Estimates, from a fitted model

Columns: ML-estimated shear modulus G [GPa]; ML-estimated polycrystalline bulk modulus [GPa]; ML-estimated thermal conductivity [W/mK]
K3N0.92C0.08 | 3.69 10.8 1.82
ZrCO₄ | 75 177 9.2
Zn₂S | 28.1 57 2.91
EuICl | 14.8 33.2 0.86
Cu₂Ga₀.₁₃Ge₀.₈₇Se₃ | 22.0 48.7 1.58
Nd₂Fe₅.₁₅W₁₁.₈₅ (R3̄m) | 83 215 10.5
Cs₃MgAl₂F₁₁ | 22.5 39.9 1.36
Co₀.₉₃Al₂.₀₇O₄ | 104 218 8.8
Zr2Co0.16Ni0.84C | 77 159 10.8
Co2Ti0.99O0.01Al | 95 181 37.5
Mn₃Al₂(GeO₄)₃ | 85 172 3.92
Cu₂Ga₀.₂Ge₀.₈Se₃ | 23.2 53 1.66
KP₂ | 9.1 17.8 1.59
CaGeN₂ | 64 126 13.4
Hf₀.₉₉Y₀.₀₁O₂ | 106 195 7.7
Pd0.1Cu0.9 | 50 146 224
Gd₀.₂₃Bi₀.₇₇FeO₃ (R3c) | 50 129 2.45
BeCoP | 99 161 12.2
Tb₂Mg₂Sn₃ | 37.2 59 11.1
Fe₀.₉₆Ni₀.₀₄ | 75 155 64
KBiSi₃O₈ | 31.2 51 1.57
CrH₆NO₇ (Cc) | 12.7 25.8 1.51
Gd₂Mn₃Ag₉As₇ | 28.6 77 1.04
TeCl₂ (P2₁/c) | 8.0 14.6 1.23
Te₀.₂S₀.₈ (I4̄3m) | 8.6 13.1 1.42
CaCrH₄O₆ | 17.6 39.4 2.20
K₀.₀₈Na₀.₉₂MgF₃ | 42.4 74 3.98
As0.1Cd0.9 | 15.5 50 21.1
CaSnH₆ | 18.5 25.1 2.41
Ca₅FePb₂.₈₂In₀.₁₈ | 21.8 41.8 0.80
EuGd₂Al₂O₇ | 99 174 3.88
ZrC₀.₉₂₁₂N₀.₀₁₈₈ | 171 224 34.0